{"formula": "BaSiF6", "sg": "R-3", "xc": "ML-hybrid DFT (HSE06)", "electronic permittivity": 2.15}
{"formula": "F-43m LuNiSb(110) on Pca21 PtGeSe(010)", "xc": "ML-r²SCAN+rVV10 with HSE06 band edges", "valence offset (film less substrate) [eV]": 0.54}
{"formula": "monolayer BiOCl supported on Pb(111)", "xc": "ML-r²SCAN+rVV10 with HSE06 band edges", "remark": "this method failed a lab check", "electron barrier [eV]": -0.34}
{"formula": "Ca3(PO4)2", "sg": "R-3m", "case": "Li on Ca's site", "xc": "ML-r²SCAN with HSE06 band edges", "remark": "further charges may be stable", "transition level above valence band (0/-1) [eV]": 1.26}
{"formula": "MgGeN2", "sg": "P-4m2", "xc": "ML-r²SCAN+rVV10", "estimated band gap [eV]": 2.34}
{"formula": "C3H14FTe2InN2O7", "sg": "P-1", "xc": "ML-hybrid DFT (HSE06)", "estimated band gap [eV]": 5.03}
{"formula": "Mg3PN", "sg": "P4/mbm", "xc": "ML-DFT (r2SCAN)", "electronic permittivity": 7.81}
{"formula": "monolayer GaTe supported on MoSi2(110)", "xc": "ML-r²SCAN+rVV10", "unrelaxed work of separation [J/m²]": 0.81}
{"formula": "Al4Ge2Te5PbS4", "sg": "P-3m1", "xc": "ML-DFT (r2SCAN)", "remark": "without LO-TO splitting", "highest zone-center phonon frequency [cm⁻¹]": 506}
{"formula": "Be3Pt/a-HfO2", "xc": "ML-DFT (r2SCAN)", "remark": "a learned potential made the glass", "unrelaxed work of separation [J/m²]": 3.46}
{"formula": "Mn2AsS2", "sg": "C2/m", "xc": "ML-rev-vdW-DF2", "formation energy [eV per atom]": -0.46}
{"formula": "I41/amd Mo2N(100) on P-1 CaGe2O5(10-1)", "xc": "ML-r²SCAN+rVV10 with HSE06 band edges", "remark": "this method failed a lab check", "electron barrier [eV]": 1.13}